Q: What does ML-r²SCAN give for SmMg3Sn [P4/nmm]?
A: The bulk resistivity at room temperature is 23.0 μΩ·cm.

Task: estimate the ML-r2SCAN with HSE06's shift result for Ge–P–Te–S glass (18 at.% Ge, 12 at.% P, 29 at.% Te and 41 at.% S) (remark: a learned potential made the glass; this method failed a lab check).
Answer: estimated Tauc band gap 1.11 eV